Machine-learning estimates, not calculations

At the ML-predicted HSE06 level, one Cl atom in place of a host O atom and Cd substituting for Al on neighbouring sites in corundum (Al2O3) shows a charge-conserving binding energy for Cd_Al(-1) + Cl_O(-1) → Cd_Al–Cl_O(-2) of 0.35 eV.

According to ML-HSE06, a vacant oxygen site beside substitutional tungsten on the hafnium sublattice in HfZrO4 (space group Pc) (an ordered alloy) has a binding energy (positive if they attract) (W_Hf(0) + v_O(0) → W_Hf–v_O(0)) of 0.77 eV.